Estimates, from a fitted model

For each compound: ML-estimated band gap energy [eV]; ML-estimated total thermal conductivity [W/(cm K)]; ML-estimated temperature of fusion [K]
sodium magnesium arsenide (Na4MgAs2): 1.2 0.0188 1082
GaN0.9Sb0.1 (P63mc, no. 186): 1.8 0.201 1858
Lu0.61Nd0.39VO4: 3.6 0.063 1992
Ba(ScSe2)2: 1.7 0.0154 1714
Pr3Mo0.8Re0.2O6Br3: 2.3 0.0137 1572
Lu0.98Bi0.02PO4: 7.9 0.077 1941
Ag2In2SiS6: 2.4 0.0072 1173
K5GaS4: 3.2 0.0136 1122